Neural-network predictions.

1. CaZnOSe (Pca2₁), fluorine atom occupying an oxygen lattice site: ML-HSE06 (remark: further charges may be stable) (+/0) charge transition level above the VBM 3.1 eV
2. Bi₁₂SiSe₂₀ (I23), arsenic atom occupying a silicon lattice site: ML-DD-RSH-CAM (remark: further charges may be stable) (+/0) charge transition level above the VBM 1.2 eV
3. Er₂Al₃N₅ (Pmn2₁), nitrogen self-interstitial: ML-HSE06 (remark: further charges may be stable; 4f levels left out) (+/0) charge transition level above the VBM 0.8 eV
4. CsTlCaO₃ (Cmcm), strontium atom occupying a cesium lattice site: ML-r2SCAN with HSE06 band edges (remark: further charges may be stable) (+/0) charge transition level above the VBM 2.5 eV
5. BaSe (Fm3̄m), lanthanum atom occupying a barium lattice site: ML-r2SCAN+rVV10 with HSE06 band edges (remark: further charges may be stable) (+/0) charge transition level above the VBM 2.8 eV
6. ordered Sr₀.₅Ca₀.₅As₂O₆ (Amm2), chlorine atom occupying an oxygen lattice site: ML-DD-RSH-CAM (remark: further charges may be stable) (+/0) charge transition level above the VBM 5.0 eV
7. Suzuki phase Na₆CdCl₈, lithium interstitial defect: ML-r2SCAN with HSE06 band edges (remark: further charges may be stable) (+/0) charge transition level above the VBM 4.6 eV
8. LiMgO (I4/mmm), zinc atom occupying a lithium lattice site: ML-r2SCAN with HSE06 band edges (remark: further charges may be stable) (+/0) charge transition level above the VBM 1.0 eV
9. AgSbSe₂ (Cc), silver self-interstitial: ML-r2SCAN with HSE06 band edges (remark: further charges may be stable) (+/0) charge transition level above the VBM 1.1 eV
10. La5O2NSe4 (C2/m), F on Se's site: ML-r2SCAN with HSE06 band edges (remark: further charges may be stable) (+/0) charge transition level above the VBM 2.2 eV
11. Th7ZnSi11C18 (P1), C vacancy: ML-r2SCAN with HSE06 band edges (remark: further charges may be stable) (+/0) charge transition level above the VBM 0.5 eV
12. AlP (P63mc), S on P's site: ML-r2SCAN with HSE06 band edges (remark: further charges may be stable) (+/0) charge transition level above the VBM 2.5 eV
13. Ca₇BeTe₈ (F4̄3m), antisite tellurium on the beryllium sublattice: ML-r2SCAN+rVV10 with HSE06 band edges (remark: further charges may be stable) (+/0) charge transition level above the VBM 0.6 eV
14. Al₄TiO₈ (C2/m), antisite titanium on the aluminum sublattice: ML-HSE06 (remark: further charges may be stable) (+/0) charge transition level above the VBM 3.4 eV
15. Nd2Te2S (R-3m), Te on Nd's site: ML-r2SCAN+rVV10 with HSE06 band edges (remark: further charges may be stable; 4f levels left out) (+/0) charge transition level above the VBM 0.6 eV
16. RbAgSe₄ (P2₁2₁2₁), fluorine atom occupying a selenium lattice site: ML-r2SCAN+rVV10 with HSE06 band edges (remark: further charges may be stable) (+/0) charge transition level above the VBM 0.5 eV
17. BaMg₂Bi₂ (P3̄m1), iron atom occupying a magnesium lattice site: ML-r2SCAN+rVV10 with HSE06 band edges (remark: further charges may be stable) (+/0) charge transition level above the VBM 0.1 eV
18. Li₂ZnSnS₄ (I4̄), antisite zinc on the lithium sublattice: ML-HSE06 (remark: further charges may be stable) (+/0) charge transition level above the VBM 3.0 eV
19. MgWO₄ (P2/c), magnesium self-interstitial: ML-r2SCAN with HSE06 band edges (remark: further charges may be stable) (+/0) charge transition level above the VBM 4.2 eV
20. Al2O3 (R-3c), Y on Al's site: ML-PBE0 (remark: further charges may be stable) (+/0) charge transition level above the VBM 1.1 eV
21. ScPSe3S (P-1), F on S's site: ML-DD-RSH-CAM (remark: further charges may be stable) (+/0) charge transition level above the VBM 0.9 eV
22. Lu₆SO₁₂ (R3̄), fluorine atom occupying an oxygen lattice site: ML-HSE06 (remark: further charges may be stable) (+/0) charge transition level above the VBM 3.5 eV
23. Ba3W3Se8S4 (P21/c), interstitial W: ML-HSE06 (remark: further charges may be stable) (+/0) charge transition level above the VBM 1.3 eV
24. K₂TiAs₂ (Ibam), hafnium atom occupying an arsenic lattice site: ML-r2SCAN with HSE06 band edges (remark: further charges may be stable) (+/0) charge transition level above the VBM 0.5 eV
25. In₄S₃ (P2₁3), antimony atom occupying a sulfur lattice site: ML-HSE06 (remark: further charges may be stable) (+/0) charge transition level above the VBM 0.3 eV
26. BeAl₂Se₄ (Fd3̄m), selenium vacancy: ML-DD-RSH-CAM (remark: further charges may be stable) (+/0) charge transition level above the VBM 2.0 eV
27. As2TeSe2 (Pnma), interstitial Te: ML-r2SCAN+rVV10 with HSE06 band edges (remark: further charges may be stable) (+/0) charge transition level above the VBM 0.4 eV
28. ordered BaHg₀.₅Cd₀.₅Se₂ (I4̄2m), samarium atom occupying a cadmium lattice site: ML-DD-RSH-CAM (remark: further charges may be stable; 4f levels left out) (+/0) charge transition level above the VBM 2.2 eV
29. Ca₃V₂O₈ (R3̄m), hydrogen interstitial defect: ML-DD-RSH-CAM (remark: further charges may be stable) (+/0) charge transition level above the VBM 3.6 eV
30. In₄Ge₃O₁₂ (P1̄), oxygen vacancy: ML-r2SCAN with HSE06 band edges (remark: further charges may be stable) (+/0) charge transition level above the VBM 3.1 eV
31. PtSn₃O₈ (P2/m), chlorine atom occupying an oxygen lattice site: ML-r2SCAN with HSE06 band edges (remark: further charges may be stable) (+/0) charge transition level above the VBM 2.1 eV
32. InGa₂Te₃ (C2/m), fluorine atom occupying a tellurium lattice site: ML-r2SCAN+rVV10 with HSE06 band edges (remark: further charges may be stable) (+/0) charge transition level above the VBM 0.6 eV